Values estimated by a neural network for possibly hypothetical materials.

[ML-r2SCAN] platinum (Pt) (space group Fm-3m, cubic), single lanthanum impurity atom: enthalpy of dissolution of the solute from its elemental form = -2.50 eV
[an ML model of a dielectric-dependent hybrid with spin–orbit coupling] PbGeO3/KNbO3 heterojunction, (001) orientation, at the in-plane lattice constant of BiAl0.75Ga0.25O3 (remark: this method failed a lab check): band offset CBM(KNbO3) − CBM(PbGeO3) = 1.12 eV